Estimates from a network trained on simulations for known or invented materials (not calculations):

* a-Si0.09Sb0.1Te0.08Se0.42S0.31: an ML model of a learned potential mass density 3.7 g cm⁻³
* MgTe [#216], Rh at the Mg position: ML-r²SCAN+rVV10 with HSE06 band edges (remark: further charges may be stable) charge-state transition level (0/+) referenced to the VBM 0.7 eV
* CaScTa12Ir2 [#156]: ML-DFT-r2SCAN modulus of rigidity (G) 75 GPa
* CrTaO4 [#74]: ML-r²SCAN+U and HSE06 high-frequency dielectric constant 4.7
* Hg3Ga2Se6 [P-1]: ML-G0W0 with spin-orbit coupling predicted bandgap 1.4 eV
* a-Ga0.23Ge0.16Se0.61: ML-r²SCAN with HSE06's shift (remark: a learned potential made the glass; this method failed a lab check) predicted E_Tauc 1.6 eV
* bilayer ScPS3: ML-r²SCAN+rVV10 (remark: this method failed a lab check) reversible work of separation per unit interface area 0.24 J m⁻²
* Zr6NiTe2 [C2/m]: ML-DFT-r2SCAN B0 112 GPa